Estimates, from a fitted model

# ML-estimated fundamental gap [eV]
BiCdRbO3 = 2.61
BeCa2P2 = 1.82
CaH4SO5.88Te0.12 = 5.94
CsRb(PS4)2 = 3.01
Cs2SiBr5.7Cl0.3 = 3.82
Tc3Cs2SeBr18 = 1.44
Pb0.92Sr0.08F2 (No. 225) = 5.65
Sr2GeTe2Se2 (No. 11) = 1.26
TbCu2.94Tl0.06Te3 = 0.43
Li3Co2SbO5.97Cu0.03 = 2.57
MnCe2O6 (No. 19) = 2.12
Tl10Hg2.98Cr0.02Cl16 = 3.10
Ba2Y0.6Fe0.4GaTe5 = 0.71
Na1.94K0.06CdGe2Se6 = 2.31
RbZn4Ga5Te12 = 1.65
Si18O49 = 6.77
RbIBr2 = 2.31
BiCa3Cl3O12 = 4.39
GaCd2AgSe4 = 1.44
Ba4Bi3O8Cl = 3.06
Ta2Zn0.03Co0.97O6 = 3.24
InSe0.52Te0.48 = 0.78
NdSbPO = 0.59
Sn3ZnLi2S8 = 2.11
Sr3TiBi3Br3O8 = 2.99
Al0.8In0.2As0.75Sb0.25 = 1.70
BaCr0.96Rh0.04TeS6 = 1.27
BaSbO2I0.94Br0.06 = 3.21
Bi2Zr1.85Si0.15O7 = 3.60
Pb0.8Sr0.2S = 1.19
BaAg2GeS3.8Se0.2 = 2.04
Cu0.18Zr0.2Hf0.8Se2 = 0.68